{"compound": "RhZr", "space_group": "Pm-3m", "system": "Zr and Rh on each other's sites, charge: 0", "method": "ML-r2SCAN", "E_f (close antisite pair) [eV]": 2.06}
{"compound": "La3Mg14Ta8Mn7N32", "space_group": "P6322", "system": "Ta and Mg on each other's sites, charge: 0", "method": "ML-r2SCAN", "E_f (close antisite pair) [eV]": 1.09}
{"compound": "Sc3TiTa", "space_group": "Pnma", "system": "Ti and Ta on each other's sites, charge: 0", "method": "ML-r2SCAN", "E_f (close antisite pair) [eV]": -0.10}
{"compound": "MoAgSi2", "space_group": "P4/nmm", "system": "Si and Mo on each other's sites, charge: 0", "method": "ML-r2SCAN", "E_f (close antisite pair) [eV]": 3.24}
{"compound": "Ti3ScN", "space_group": "Pm-3m", "system": "Sc and Ti on each other's sites, charge: 0", "method": "ML-r2SCAN", "E_f (close antisite pair) [eV]": 0.55}
{"compound": "YInGa2", "space_group": "Pnma", "system": "Ga and In on each other's sites, charge: 0", "method": "ML-r2SCAN", "E_f (close antisite pair) [eV]": 0.36}
{"compound": "Ti5TaFe4", "space_group": "P4/mmm", "system": "Ti and Fe on each other's sites, charge: 0", "method": "ML-r2SCAN", "E_f (close antisite pair) [eV]": 1.26}
{"compound": "Y11Ge10", "space_group": "I4/mmm", "system": "Ge and Y on each other's sites, charge: 0", "method": "ML-r2SCAN", "E_f (close antisite pair) [eV]": 2.76}
{"compound": "Zr2As2S", "space_group": "P-3m1", "system": "As and S on each other's sites, charge: 0", "method": "ML-r2SCAN", "E_f (close antisite pair) [eV]": 0.46}
{"compound": "HfV2Si2", "space_group": "I4/mmm", "system": "V and Si on each other's sites, charge: 0", "method": "ML-r2SCAN", "E_f (close antisite pair) [eV]": 3.08}
{"compound": "YAl4FeCo3Ir3", "space_group": "P1", "system": "Y and Fe on each other's sites, charge: 0", "method": "ML-r2SCAN", "E_f (close antisite pair) [eV]": 2.08}
{"compound": "Mg2SeS", "space_group": "Cmcm", "system": "Mg and Se on each other's sites, charge: 0", "method": "ML-r2SCAN", "E_f (close antisite pair) [eV]": 7.11}
{"compound": "Sr3LaAu4", "space_group": "Im-3m", "system": "Sr and Au on each other's sites, charge: 0", "method": "ML-r2SCAN", "E_f (close antisite pair) [eV]": 2.24}
{"compound": "Zr3WFe8", "space_group": "R3m", "system": "Fe and W on each other's sites, charge: 0", "method": "ML-r2SCAN", "E_f (close antisite pair) [eV]": 0.00}
{"compound": "AcHf2Ga2Ru4Pt3", "space_group": "P6/mmm", "system": "Ru and Hf on each other's sites, charge: 0", "method": "ML-r2SCAN", "E_f (close antisite pair) [eV]": 2.03}
{"compound": "Y3Au2", "space_group": "P4/mbm", "system": "Au and Y on each other's sites, charge: 0", "method": "ML-r2SCAN", "E_f (close antisite pair) [eV]": 2.05}
{"compound": "GaScZnPt", "space_group": "F-43m", "system": "Pt and Zn on each other's sites, charge: 0", "method": "ML-r2SCAN", "E_f (close antisite pair) [eV]": 0.43}
{"compound": "AgHg3", "space_group": "Pm-3m", "system": "Hg and Ag on each other's sites, charge: 0", "method": "ML-r2SCAN", "E_f (close antisite pair) [eV]": 0.25}
{"compound": "Cu3SbTe4", "space_group": "I-42m", "system": "Cu and Sb on each other's sites, charge: 0", "method": "ML-r2SCAN", "E_f (close antisite pair) [eV]": 1.15}
{"compound": "Sr2CdS3", "space_group": "P-3m1", "system": "S and Sr on each other's sites, charge: 0", "method": "ML-r2SCAN", "E_f (close antisite pair) [eV]": 6.45}
{"compound": "Na3CaLaO5", "space_group": "Pmna", "system": "La and Na on each other's sites, charge: 0", "method": "ML-r2SCAN", "E_f (close antisite pair) [eV]": 0.73}
{"compound": "Cs6W2O9", "space_group": "Fm-3m", "system": "W and O on each other's sites, charge: 0", "method": "ML-r2SCAN", "E_f (close antisite pair) [eV]": 9.46}
{"compound": "CsCuHfSe3", "space_group": "Cmcm", "system": "Hf and Se on each other's sites, charge: 0", "method": "ML-r2SCAN+rVV10", "E_f (close antisite pair) [eV]": 6.74}
{"compound": "Mo4SiO8", "space_group": "F-43m", "system": "Si and Mo on each other's sites, charge: 0", "method": "ML-r2SCAN", "E_f (close antisite pair) [eV]": 3.79}